Values estimated by a neural network for known or invented materials (not simulated directly)

Calculations on a-Ga0.9Hf0.1O1.33N0.15 in contact with Si with ML-r2SCAN with hybrid band edges (remark: a learned potential made the glass; this method failed a lab check) yield an electron injection barrier of -0.34 eV.
With ML-r2SCAN with hybrid band edges, we obtain for a-Ba0.8Zr0.2O1.2 in contact with 4H-SiC (remark: a learned potential made the glass; this method failed a lab check) an electron injection barrier of -0.23 eV.
With ML-r2SCAN with hybrid band edges, we obtain for a-Hf0.8Y0.2O1.16N0.5 in contact with GaN (remark: a learned potential made the glass; this method failed a lab check) an electron injection barrier of 1.14 eV.
With ML-r2SCAN with hybrid band edges, we obtain for a-Ta0.8Si0.2O1.46N0.63 in contact with 4H-SiC (remark: a learned potential made the glass; this method failed a lab check) an electron injection barrier of -0.02 eV.
Calculations on a-Hf0.9Ca0.1O1.9 in contact with ML MoTe2 with ML-r2SCAN with hybrid band edges (remark: a learned potential made the glass; this method failed a lab check) yield an electron injection barrier of 2.03 eV.
With ML-r2SCAN with hybrid band edges, we obtain for a-HoO0.91N0.39 in contact with GaN (remark: a learned potential made the glass; this method failed a lab check; 4f levels left out) an electron injection barrier of 0.79 eV.
Calculations on a-Al0.5Ge0.5O0.39N0.91 in contact with InAlAs2 with ML-r2SCAN with hybrid band edges (remark: a learned potential made the glass; this method failed a lab check) yield an electron injection barrier of 0.78 eV.
Calculations on amorphous N0.9Hf0.1O2.45 on GaAs with ML-r2SCAN with hybrid band edges (remark: a learned potential made the glass; this method failed a lab check) yield an electron injection barrier of 2.22 eV.
Calculations on a-MgO0.86N0.1 in contact with ML MoS2 with ML-r2SCAN with hybrid band edges (remark: a learned potential made the glass; this method failed a lab check) yield an electron injection barrier of 2.45 eV.
Calculations on amorphous Sm0.7Zn0.3S1.35 on monolayer MoS2 with ML-r2SCAN with hybrid band edges (remark: a learned potential made the glass; this method failed a lab check; 4f levels left out) yield an electron injection barrier of 1.87 eV.
Calculations on a-Zn0.9Sc0.1O1.05 in contact with Si with ML-r2SCAN with hybrid band edges (remark: a learned potential made the glass; this method failed a lab check) yield an electron injection barrier of -0.70 eV.
Calculations on a-Sc0.8P0.2O1.7 in contact with InP with ML-r2SCAN with hybrid band edges (remark: a learned potential made the glass; this method failed a lab check) yield an electron injection barrier of 3.15 eV.
With ML-r2SCAN with hybrid band edges, we obtain for a-Ge0.9Ca0.1O1.9 in contact with GaN (remark: a learned potential made the glass; this method failed a lab check) an electron injection barrier of 0.97 eV.
With ML-r2SCAN with hybrid band edges, we obtain for a-Y0.8Ti0.2O1.6 in contact with Si (remark: a learned potential made the glass; this method failed a lab check) an electron injection barrier of 1.44 eV.
Calculations on a-La0.7B0.3O1.5 in contact with GaN with ML-r2SCAN with hybrid band edges (remark: a learned potential made the glass; this method failed a lab check) yield an electron injection barrier of 2.17 eV.
Calculations on a-Be0.7Ta0.3O1.45 in contact with ML MoS2 with ML-r2SCAN with hybrid band edges (remark: a learned potential made the glass; this method failed a lab check) yield an electron injection barrier of 2.16 eV.